Machine-learning estimates for real and hypothetical materials:

Q: What does ML-HSE06 hybrid DFT give for RhIrC<sub>4</sub>N<sub>4</sub> in I4/m, No. 87?
A: The predicted band gap is 3.4 eV.

Q: What does ML-HSE06 hybrid DFT give for BeSc<sub>2</sub>Ca<sub>4</sub>Sb<sub>2</sub>O<sub>13</sub> in P-1, No. 2?
A: The predicted band gap is 5.6 eV.

Q: What does ML-HSEsol give for Li7BaCd4AlGe3O16 in P1?
A: The predicted band gap is 4.0 eV.

Task: estimate the ML-HSE06 hybrid DFT result for KAuSeS3 in P21/m.
Answer: predicted band gap 1.6 eV